Estimates, from a fitted model

Columns: ML-estimated mean atomic volume [Å³]; ML-estimated Young's modulus [GPa]; ML-estimated hardness [HV]
Ca3 Ni4 Si4 (I-43m, #217): 17.33 135 742
CsNa3SiO4: 14.83 66 333
Rh7 Si6 Tm4: 15.91 233 937
Ca0.05Fe0.95SnSc2O6: 11.56 192 853
Sb1 Sm1 Zr1: 25.6 102 422
ZrNi3H18C7: 8.36 39.6 250
As1 F6 H6 O3 Rb1: 11.75 20.8 81
Al1 K5 Pb8: 36.4 22.4 106
K2Ir3SnO9: 13.51 134 852
CeRuIO4: 16.27 93 619
ordered Cs<sub>2.5</sub>Na<sub>0.5</sub>CeS<sub>3</sub>O<sub>12</sub>: 17.27 40.7 314
FeP5C6Cl5F5: 20.7 12.1 162
CoIn6Cu7: 16.45 105 451
Ca3 Ho4 O9: 14.44 164 758
Na2TlCuF7: 13.44 49.8 184
Se3 Ta1 Tl1: 25.6 41.7 126
ErAuO: 16.64 123 525
Ba1 Nb2 O8 Te1: 14.80 107 500
Ba1 Cl1 S2 Sb1: 28.2 37.6 96
Co1 F18 Mo1 Pb3 Pd3: 14.26 45.7 222
LiH4C5SNGa3: 13.64 29.2 305
Cs20Sn3Ge8O12 (Cc): 31.6 24.2 195
Bi1 F6 K2 Li1: 15.49 51 150
Ag9 S4: 18.54 44.4 26.7
H2 Mg3 O12 Se2 Te1: 12.10 83 386
Ca9 Ir1 P7 S28: 23.0 47.8 243
Cl5 Eu7 S6 Sn1: 25.7 56 204
Ir3 Sc2 Se9: 20.9 86 330
Sn1 Zr5: 22.5 122 464
Li<sub>0.06</sub>Na<sub>2.94</sub>BeAlSi<sub>2</sub>O<sub>8</sub>: 12.08 109 670
K3SnSe3: 33.2 23.4 95
As1 Ce3 Ni1 S7: 21.9 79 370